Machine-learning estimates, not calculations

Calculations on Im-3m Ta(110) on Fm-3m Pd(111) with ML-predicted r2SCAN+rVV10 yield a work of separation of 5.5 J m-2.